Predictions of a model fitted to DFT for possibly hypothetical materials:

trigonal LuZrO3Br (P3, No. 143)
functional: ML-r²SCAN, quasi-harmonic to first order
direction-averaged linear expansion coefficient αL(300 K) computed with the r2SCAN functional: 10.4 ppm/°C